Machine-learning estimates, not calculations

* monoclinic HfO2 (P21/c), F on O's site next to La on Hf's site: ML-predicted HSE06 binding energy of the neutral pair 5.35 eV